A fitted model's guesses for possibly hypothetical materials (not calculations)

formula, theory, n-SBH [eV]
CuZn(110) on CaZrO3(001) (orthorhombic perovskite structure), ML-r2SCAN+rVV10 with HSE06 band edges, 1.93
interface between Pt (001) and PbWO₄ (101) (scheelite type), ML-r2SCAN+rVV10 with HSE06 band edges, 2.62
interface between V (110) and Na₂O (111) (antifluorite type), ML-r2SCAN+rVV10 with HSE06 band edges, 2.32
interface between Ga (010) and Al₂O₃ (0001) (corundum structure), ML-r2SCAN+rVV10 with HSE06 band edges, 4.88
Pb(111) on CuAlO2(01−12) (delafossite structure), ML-r2SCAN+rVV10 with HSE06 band edges, 1.38
interface between CuPd (110) and Na₂O (110) (antifluorite type), ML-r2SCAN+rVV10 with HSE06 band edges, 1.25
interface between Cr (110) and Li₂CO₃ (001) (zabuyelite type), ML-r2SCAN+rVV10 with HSE06 band edges, 3.15
interface between CoAl (110) and MgWO₄ (1̄11) (wolframite type), ML-r2SCAN+rVV10 with HSE06 band edges, 0.79
interface between Y (0001) and Sr-terminated SrHfO₃ (010) (orthorhombic perovskite type), ML-r2SCAN+rVV10 with HSE06 band edges, 1.03
interface between Ce (001) and CaWO₄ (001) (scheelite type), ML-r2SCAN+rVV10 with HSE06 band edges, 0.83
interface between Pb (001) and SrMoO₄ (001) (scheelite type), ML-r2SCAN+rVV10 with HSE06 band edges, 0.86
Rh(001) on KCl(110) (rock salt structure), ML-r2SCAN+rVV10 with HSE06 band edges, 2.57
interface between TiAl (101) and LaPO₄ (010) (monazite type), ML-r2SCAN+rVV10 with HSE06 band edges, 2.77
interface between Al₃Sc (111) and Sc₂Si₂O₇ (110) (thortveitite type), ML-r2SCAN+rVV10 with HSE06 band edges, 1.51
interface between CuZn (110) and KTaO₃ (110) (cubic perovskite type), ML-r2SCAN+rVV10 with HSE06 band edges, -0.34
Na(110) on KBr(110) (rock salt structure), ML-r2SCAN+rVV10 with HSE06 band edges, 0.94